These calculated values have been blurred a little, so none is exact

compound & symmetry & case & functional & binding energy (positive if they attract) (Si_Hf(0) + Si_Hf(0) → Si_Hf–Si_Hf(0)) [eV] \\
\hline
o-HfO$_2$ & Pca2$_1$ & pair made of a Si atom occupying a Hf lattice site and a Si atom occupying a Hf lattice site (Si$_{Hf}$–Si$_{Hf}$) & approximate DFT-HSE06 & 1.3 \\